Surrogate-model predictions

Task: estimate the ML-predicted r²SCAN+rVV10 result for the tetragonal Ta$_{2}$B(101)/trigonal SiTe$_{2}$(10$\bar{1}$0) interface.
Answer: ideal work of separation (W$_{sep}$) 3.4 J m-2

Task: estimate the ML-predicted r²SCAN+rVV10 result for Pm-3m LaMg(110) on I4/mmm La2BiO2(101).
Answer: ideal work of separation (W$_{sep}$) 1.82 J m-2